K2Cr3P3 is described by an ML-estimated Debye characteristic temperature of 288 K.

Ga5Ho3 (No. 63) is described by an ML-estimated Debye characteristic temperature of 315 K.

Ga2As2C18Br12O7 is described by an ML-estimated Debye characteristic temperature of 148 K.

YbTl0.6Bi0.4Cu4 is described by an ML-estimated Debye characteristic temperature of 232 K.